{"formula": "K-terminated KMgF3(001) (cubic perovskite structure) with an Au(111) overlayer", "xc": "ML-r2SCAN+rVV10", "remark": "this method failed a lab check", "work of adhesion (capped at twice the metal surface energy) [J/m²]": 0.36}
{"formula": "Mo2N(101) (anti-anatase structure) with an Ag(001) overlayer", "xc": "ML-r2SCAN+rVV10", "remark": "this method failed a lab check", "work of adhesion (capped at twice the metal surface energy) [J/m²]": 2.1}